crystal & symmetry & system & method & close anti-site pair energy [eV] \\
\hline
strontium beryllium molybdenum oxide Sr$_{2}$BeMoO$_{6}$ & #14 & single Be ↔ Mo site swap, charge: 0 & ML-r²SCAN+U & 2.61 \\
Sc3SiN & Pm-3m & Si and Sc on each other's sites, charge: 0 & ML-r²SCAN & 5.31 \\
manganese indium chromium sulfide Mn$_{2}$InCrS$_{6}$ & #12 & single In ↔ Cr site swap, charge: 0 & ML-r²SCAN+rVV10 & 0.59 \\
LiGeNbO$_{5}$ & #14 & single Ge ↔ Nb site swap, charge: 0 & ML-r²SCAN & 1.08 \\
GaVO$_{4}$ (gallium vanadate) & #65 & single Ga ↔ V site swap, charge: 0 & ML-r²SCAN+U & 0.28 \\
Y2Al2Sn & Cmmm & Sn and Y on each other's sites, charge: 0 & ML-r²SCAN & 2.99 \\
lanthanum holmium antimonide La$_{14}$HoSb$_{8}$ & #10 & single Sb ↔ La site swap, charge: 0 & ML-r²SCAN+rVV10 & 3.02 \\
SiPtAs & P213 & As and Pt on each other's sites, charge: 0 & ML-r²SCAN+rVV10 & 2.22 \\
Ti-Cu-Zn compound Ti$_{2}$Cu$_{4}$Zn$_{3}$ & #164 & single Ti ↔ Cu site swap, charge: 0 & ML-r²SCAN & 1.12 \\
Th-Sn-Ga compound ThSnGa & #63 & single Ga ↔ Sn site swap, charge: 0 & ML-r²SCAN & 0.40 \\
TiRuS3 & P-31c & Ti and Ru on each other's sites, charge: 0 & ML-r²SCAN+rVV10 & 0.25 \\
C3H10ClNO3 & P212121 & C and H on each other's sites, charge: 0 & ML-r²SCAN & 1.18 \\
Nb$_{5}$Ge$_{3}$B & #140 & single Ge ↔ Nb site swap, charge: 0 & ML-r²SCAN & 4.03 \\
Tl$_{3}$B$_{3}$Se$_{10}$ & #2 & single B ↔ Tl site swap, charge: 0 & ML-r²SCAN+rVV10 & 2.30 \\
Zr5AgPb3 & P3m1 & Zr and Pb on each other's sites, charge: 0 & ML-r²SCAN & 1.53 \\
Rb$_{2}$Mo$_{3}$O$_{9}$(SeO$_{3}$) & #173 & single O ↔ Rb site swap, charge: 0 & ML-r²SCAN & 4.46 \\
Zn$_{2}$SiO$_{4}$ (zinc silicate) & #62 & single Si ↔ Zn site swap, charge: 0 & ML-r²SCAN & 3.41 \\
Zr-Cu-Pt compound Zr$_{2}$Cu$_{2}$Pt & #136 & single Cu ↔ Pt site swap, charge: 0 & ML-r²SCAN & 0.75 \\
FeNb4S8 & F-43m & Fe and Nb on each other's sites, charge: 0 & ML-r²SCAN & 1.65 \\
W-Fe-Pt compound WFe$_{4}$Pt$_{5}$ & #123 & single Pt ↔ W site swap, charge: 0 & ML-r²SCAN & 0.33 \\
zirconium tantalum nitride ZrTaN & #129 & single Ta ↔ Zr site swap, charge: 0 & ML-r²SCAN & 2.08 \\
Ca4La2Zn6O13 & Fmmm & Ca and La on each other's sites, charge: 0 & ML-r²SCAN & 0.20 \\
tin manganese titanium oxide Sn$_{4}$MnTiO$_{8}$ & #65 & single Mn ↔ Ti site swap, charge: 0 & ML-r²SCAN+U & 0.68 \\
KGd$_{2}$YO$_{4}$I$_{2}$ & #2 & single I ↔ O site swap, charge: 0 & ML-r²SCAN+rVV10 & 4.92 \\